All values below are estimates from a machine-learned model of what the named method would give, not calculations or measurements. Some random noise has been added.

The short answer is that the ML-r2SCAN dopant segregation energy for Al at a site normally held by Si placed at the LaZn4-on-Si(001) interface (remark: an idealized interface) is about -1.4 eV.
Method: ML-r2SCAN; property: best-site segregation energy (interface minus semiconductor interior); structure: Sn at a site normally held by Si at the plane of contact between ZrOs and Si(001) (remark: an idealized interface); value: -0.27 eV.
Next is the Ag interstitial at the interface that SiGe(001) forms with La5Si3 (remark: an idealized interface), where ML-r2SCAN puts the dopant segregation energy (positive if the dopant prefers the semiconductor interior to every interface site) at -2.9 eV.
The best-site segregation energy obtained with ML-r2SCAN for an interface between CoSi and SiGe(001) containing B on a host lattice site (remark: an idealized interface) is -0.5 eV.
ML-r2SCAN predicts the segregation energy (best interface site versus semiconductor bulk, negative values favour pile-up) for one W atom in an interstitial position sitting between the La film and the Si(110) surface (remark: an idealized interface) to be -2.3 eV.
For the Ru interstitial placed at the Ni-on-SiGe(110) interface (remark: an idealized interface), ML-r2SCAN gives the interfacial segregation energy as -2.1 eV.
